Properties predicted by machine learning for possibly hypothetical materials (not first-principles results):

crystal  symmetry  case  method  ionization energy [eV]
(10-12)-oriented MgSr₃Ge₂O₈ surface  P-3m1, trigonal  from the bulk band edges  ML-r2SCAN meta-GGA  6.6
(010)-oriented CuBaOF₄ surface  Fdd2, orthorhombic  from the bulk band edges  ML-r2SCAN+U  7.0
(11-20)-oriented Nb₂Ba₃O₈ surface  R-3, rhombohedral  from the bulk band edges  ML-HSE06 hybrid DFT  6.7
(100)-oriented HfSrO₃ surface  I4/mcm, tetragonal  from the bulk band edges  ML-HSE06 hybrid DFT  7.2